Machine-learning estimates, not calculations

| Crystal | Symmetry | Case | Theory | Binding energy (positive if they attract) (Fermi level at the host's own trapped hole's level) [eV] |
|---|---|---|---|---|
| monoclinic hafnium dioxide | P21/c, #14 | pair made of interstitial vanadium and Hf-site Al | surrogate HSE06 | 0.79 |